{"formula": "non-crystalline GeNbOx (Ge:Nb = 75:25)", "xc": "ML-r2SCAN with HSE06's shift", "remark": "a learned potential made the glass; this method failed a lab check", "predicted Eg (Tauc) [eV]": 4.83}
{"formula": "non-crystalline Hf-Zr-O-N (cation ratio Hf:Zr = 99:1, N/(N+O) = 0.59)", "xc": "ML-r2SCAN with HSE06's shift", "remark": "a learned potential made the glass; this method failed a lab check", "predicted Eg (Tauc) [eV]": 3.05}
{"formula": "amorphous Sb7Sn5Se88", "xc": "ML-r2SCAN with HSE06's shift", "remark": "a learned potential made the glass; this method failed a lab check", "predicted Eg (Tauc) [eV]": 1.29}
{"formula": "non-crystalline Ti-Mg-O-N (cation ratio Ti:Mg = 53:47, N/(N+O) = 0.14)", "xc": "ML-r2SCAN with HSE06's shift", "remark": "a learned potential made the glass; this method failed a lab check", "predicted Eg (Tauc) [eV]": 3.80}
{"formula": "non-crystalline Ga–As–Te (12 at.% Ga, 47 at.% As and 41 at.% Te)", "xc": "ML-r2SCAN with HSE06's shift", "remark": "a learned potential made the glass; this method failed a lab check", "predicted Eg (Tauc) [eV]": 0.73}
{"formula": "non-crystalline Si-P-O-N (cation ratio Si:P = 53:47, N/(N+O) = 0.05)", "xc": "ML-r2SCAN with HSE06's shift", "remark": "a learned potential made the glass; this method failed a lab check", "predicted Eg (Tauc) [eV]": 7.06}
{"formula": "amorphous Hf55Sc26Al19 oxide", "xc": "ML-r2SCAN with HSE06's shift", "remark": "a learned potential made the glass; this method failed a lab check", "predicted Eg (Tauc) [eV]": 5.55}
{"formula": "non-crystalline Sn–Ti–As–Se (18 at.% Sn, 9 at.% Ti, 6 at.% As and 67 at.% Se)", "xc": "ML-r2SCAN with HSE06's shift", "remark": "a learned potential made the glass; this method failed a lab check", "predicted Eg (Tauc) [eV]": 1.24}
{"formula": "amorphous Ta55Zr40Lu5 oxide", "xc": "ML-r2SCAN with HSE06's shift", "remark": "a learned potential made the glass; this method failed a lab check", "predicted Eg (Tauc) [eV]": 4.78}
{"formula": "amorphous Nb58Ti42 oxide", "xc": "ML-r2SCAN with HSE06's shift", "remark": "a learned potential made the glass; this method failed a lab check", "predicted Eg (Tauc) [eV]": 4.09}
{"formula": "non-crystalline GaSrOx (Ga:Sr = 68:32)", "xc": "ML-r2SCAN with HSE06's shift", "remark": "a learned potential made the glass; this method failed a lab check", "predicted Eg (Tauc) [eV]": 3.73}
{"formula": "non-crystalline MgSiBOx (Mg:Si:B = 54:40:6)", "xc": "ML-r2SCAN with HSE06's shift", "remark": "a learned potential made the glass; this method failed a lab check", "predicted Eg (Tauc) [eV]": 5.77}
{"formula": "non-crystalline silicon germanium oxide (Ge/(Si+Ge) = 0.35)", "xc": "ML-r2SCAN with HSE06's shift", "remark": "a learned potential made the glass; this method failed a lab check", "predicted Eg (Tauc) [eV]": 5.86}
{"formula": "non-crystalline zirconium silicon oxide (Zr0.89Si0.11O2)", "xc": "ML-r2SCAN with HSE06's shift", "remark": "a learned potential made the glass; this method failed a lab check", "predicted Eg (Tauc) [eV]": 5.15}
{"formula": "non-crystalline PbBiWOx (Pb:Bi:W = 51:37:12)", "xc": "ML-r2SCAN with HSE06's shift", "remark": "a learned potential made the glass; this method failed a lab check", "predicted Eg (Tauc) [eV]": 3.01}
{"formula": "amorphous Si61Sr28Cr11 oxide", "xc": "ML-r2SCAN with HSE06's shift", "remark": "a learned potential made the glass; this method failed a lab check", "predicted Eg (Tauc) [eV]": 4.56}
{"formula": "non-crystalline lanthanum indium oxide (La0.76In0.24O1.5)", "xc": "ML-r2SCAN with HSE06's shift", "remark": "a learned potential made the glass; this method failed a lab check", "predicted Eg (Tauc) [eV]": 4.12}
{"formula": "non-crystalline Sb–P–Te (39 at.% Sb, 36 at.% P and 25 at.% Te)", "xc": "ML-r2SCAN with HSE06's shift", "remark": "a learned potential made the glass; this method failed a lab check", "predicted Eg (Tauc) [eV]": 0.40}
{"formula": "non-crystalline Sb–Te–Se (37 at.% Sb, 36 at.% Te and 27 at.% Se)", "xc": "ML-r2SCAN with HSE06's shift", "remark": "a learned potential made the glass; this method failed a lab check", "predicted Eg (Tauc) [eV]": 0.87}
{"formula": "non-crystalline Si-Mg-Sn-B-O-N (cation ratio Si:Mg:Sn:B = 61:18:11:10, N/(N+O) = 0.24)", "xc": "ML-r2SCAN with HSE06's shift", "remark": "a learned potential made the glass; this method failed a lab check", "predicted Eg (Tauc) [eV]": 4.39}
{"formula": "non-crystalline TiSiBOx (Ti:Si:B = 45:31:24)", "xc": "ML-r2SCAN with HSE06's shift", "remark": "a learned potential made the glass; this method failed a lab check", "predicted Eg (Tauc) [eV]": 4.48}
{"formula": "non-crystalline Sb–Se–S (7 at.% Sb, 82 at.% Se and 11 at.% S)", "xc": "ML-r2SCAN with HSE06's shift", "remark": "a learned potential made the glass; this method failed a lab check", "predicted Eg (Tauc) [eV]": 1.40}
{"formula": "non-crystalline Ge–Si–Te–S (28 at.% Ge, 25 at.% Si, 16 at.% Te and 31 at.% S)", "xc": "ML-r2SCAN with HSE06's shift", "remark": "a learned potential made the glass; this method failed a lab check", "predicted Eg (Tauc) [eV]": 1.01}
{"formula": "non-crystalline PTiGaMgOx (P:Ti:Ga:Mg = 38:30:27:5)", "xc": "ML-r2SCAN with HSE06's shift", "remark": "a learned potential made the glass; this method failed a lab check", "predicted Eg (Tauc) [eV]": 4.40}